Approximate values from a learned model for known or invented materials (not first-principles results):

Formula  Space group  Case  Theory  Remark  Result
Cu2ScIrO4  P-3m1  Ir vacancy, in the growth that favours it most  ML-r2SCAN with HSE06 band edges  further charges may be stable  ΔH_f (E_F = E_VBM + E_g/2) 0.32 eV
ReSbO5  P2_12_12_1  Mg_i  an ML model of the study of a defect (r2SCAN, against HSE06's band edges)  further charges may be stable  ΔH_f of the defect at E_F = E_VBM + E_g/2 in its most favorable growth limit 1.38 eV
Sr2Y2Se5  C2/m  Li on Sr's site  an ML model of the study of a defect (r2SCAN+rVV10, against HSE06's band edges, with one trapped carrier's self-interaction removed)  further charges may be stable  ΔH_f of the defect at E_F = E_VBM + E_g/2 in its most favorable growth limit 0.30 eV
Ca2Si7Ge7N20  P2_1/m  V_Ca, under the most favorable growth conditions for the defect  ML-r2SCAN with HSE06 band edges  further charges may be stable  ΔH_f (E_F = E_VBM + E_g/2) 2.74 eV